Surrogate-model predictions

ML-r²SCAN+rVV10 run on Pm-3m LaZn(110) on Fd-3m YIr2(110) finished: work of separation per unit area = 3.67 J/m^2
ML-r²SCAN+rVV10 run on tetragonal TiAl3(001)/hexagonal Na3Sb(0001) interface (remark: this method failed a lab check: work of separation) finished: work of separation per unit area = 0.67 J/m^2
ML-r²SCAN+rVV10 run on cubic PbS(110)/tetragonal Cu2CdSiTe4(001) interface finished: work of separation per unit area = 0.62 J/m^2
ML-r²SCAN+rVV10 run on Ta(110)/In2O3(0001) (corundum type) (remark: this method failed a lab check: a work of adhesion's change between two substrates) finished: interface separation energy = 3.63 J/m^2
ML-r²SCAN+rVV10 run on Cmce CoGe2(110) on P63/mmc Hf2S(0001) finished: work of separation per unit area = 4.13 J/m^2
ML-r²SCAN+rVV10 run on Pmmn Ag3Sn(021) on R-3m KLaS2(10-14) (remark: this method failed a lab check: work of separation) finished: work of separation per unit area = 0.64 J/m^2
ML-r²SCAN+rVV10 run on Au(111)/orthorhombic perovskite-type LaInO3(001) (remark: this method failed a lab check: a work of adhesion's change between two substrates) finished: interface separation energy = 0.92 J/m^2
ML-r²SCAN+rVV10 run on tetragonal CrO2(110)/orthorhombic SiSe2(010) interface (remark: this method failed a lab check: work of separation) finished: work of separation per unit area = 0.52 J/m^2